Estimates for ideal, clean interfaces

* cubic Cu₃Au(111)/hexagonal Tm(0001) interface: ML-r2SCAN+rVV10 work of separation 3.33 J/m^2